Estimates, from a fitted model

# ML-estimated bandgap [electronvolts]; ML-estimated modulus of compression [GPa]; ML-estimated Knoop hardness [gigapascals]; ML-estimated linear thermal expansion coefficient [10⁻⁶/K]
Pr7O5F11 | 6.2 110 4.79 14.6
Si6Te2Pd | 0.76 59 4.93 9.2
Cs2Ti0.95Fe0.05Br6 | 1.6 13 0.92 36.9
Si0.5Ga0.5 | 0.79 73 5.5 10.3
BaZrCo3Cu6O12 | 1.2 120 7.4 10.6
R-3m KGaGe2O6 | 4.8 90 7.5 8.4
Al1.98Ga0.02GeO5 | 7.0 160 10.8 6.8
Pmm2 Ga5TeP3Se2 | 1.7 59 5.00 7.4
RbBr3 (rubidium tribromide) | 2.4 8 0.350 49.6
Ti6Tl5CuSe5.4S21.6 | 1.0 30 1.47 16.0
Nb2Bi4O11 | 2.8 72 3.92 7.5
RbCe2CuSe4 | 1.6 38 2.04 16.0
Na3Co3W7O27 | 2.4 100 6.3 12.0
Ge2Sb2S2Se3 | 1.2 36 1.09 15.1
Lu0.3Er0.7VO4 | 3.7 140 7.0 4.6
Hg3Ga2(OF4)2 | 4.0 79 2.42 15.8
Hg4Pt5P5 | 0.52 120 4.25 10.0
AsS0.9O0.1I | 2.0 14 0.72 26.6
Nb0.49Cr0.51PS4 | 1.3 25 2.85 13.9
Cs3Bi0.59Sb1.41Br9 | 2.4 14 0.57 34.4
Cd0.2Ga0.8As0.8Te0.2 | 1.1 67 4.48 6.7
C2/c CuC2NBr3 | 2.6 11 1.58 25.0
La4ClBr3O4 | 5.4 60 2.67 16.7
Cs4SbP3S7 | 2.7 14 1.11 29.0
In1.7Ag0.12Se2.88 | 1.4 33 1.64 11.7
Sr7.967Ba0.04Ge2.043Bi7.949Se24 | 0.70 41 1.24 16.3
Be2HgBr5 | 3.8 13 0.92 31.0
R3m Cd0.6Hg0.4Te | 0.51 40 0.57 4.6
Hg2GeSnP4 | 0.8 74 4.35 6.1
Fd-3m Fe2Si0.5Ge0.5O4 | 2.5 180 9.2 8.3
P63mc Cd0.5Ca0.5ZnSO | 3.1 80 3.25 7.7
TmTeI | 2.2 22 1.36 17.0